Q: What does ML-r2SCAN+rVV10 with HSE06 band edges give for NiAl(110) on ScAlN2(010) [wurtzite (10-10)] (remark: this method failed a lab check)?
A: The E_c − E_F at the interface is 2.09 eV.

Q: What does ML-r2SCAN+rVV10 with HSE06 band edges give for P-3m1 SiTe2(10-10) on P21/m PbTi3O7(001) (remark: this method failed a lab check)?
A: The E_c − E_F at the interface is 1.45 eV.

Q: What does ML-r2SCAN+rVV10 with HSE06 band edges give for TiAl(110) on KSmS2(10-14) (remark: this method failed a lab check; 4f levels left out)?
A: The E_c − E_F at the interface is 0.53 eV.

Q: What does ML-r2SCAN+rVV10 with HSE06 band edges give for ThNi2(10-10) on CaZnF4(001) (remark: this method failed a lab check)?
A: The E_c − E_F at the interface is 1.57 eV.